Estimated by a model fitted to DFT

α-V2C (110)/CsCl-type TbZn (100) interface
functional: ML-estimated r2SCAN+rVV10
ideal work of separation (W_sep): 3.69 J/m2

δ-Ni2Si (101)/hexagonal WN (10-10) interface
functional: ML-estimated r2SCAN+rVV10
ideal work of separation (W_sep): 2.12 J/m2

P63/mmc Mo2GaC(0001) on Im-3m Na(111)
functional: ML-estimated r2SCAN+rVV10
ideal work of separation (W_sep): 1.44 J/m2

rhombohedral Ni3C (11-23)/tetragonal Ta2Si (101) interface
functional: ML-estimated r2SCAN+rVV10
ideal work of separation (W_sep): 4.77 J/m2

cubic SrPd2 (110)/orthorhombic Ca3AsN (100) interface
functional: ML-estimated r2SCAN+rVV10
remark: this method failed a lab check: work of separation
ideal work of separation (W_sep): 1.64 J/m2

rhombohedral PtTe (0001)/fluorite-type PrH2 (110) interface
functional: ML-estimated r2SCAN+rVV10
ideal work of separation (W_sep): 1.18 J/m2

cubic CrN (100)/orthorhombic YF3 (010) interface
functional: ML-estimated r2SCAN+rVV10
ideal work of separation (W_sep): 0.61 J/m2

β′-TaRu (101)/hexagonal CdSe (10-10) interface
functional: ML-estimated r2SCAN+rVV10
remark: this method failed a lab check: work of separation
ideal work of separation (W_sep): 1.7 J/m2

orthorhombic Sr2Si (100)/4H-CdBr2 (0001) interface
functional: ML-estimated r2SCAN+rVV10
ideal work of separation (W_sep): 0.52 J/m2

P4/nmm SrTiN2(001) on Immm Li2PdO2(001)
functional: ML-estimated r2SCAN+rVV10
ideal work of separation (W_sep): 1.42 J/m2

tetragonal TiGa3 (112)/cubic Ca (100) interface
functional: ML-estimated r2SCAN+rVV10
ideal work of separation (W_sep): 1.7 J/m2

L21 Co2FeAl (100)/rhombohedral PtTe (0001) interface
functional: ML-estimated r2SCAN+rVV10
ideal work of separation (W_sep): 2.16 J/m2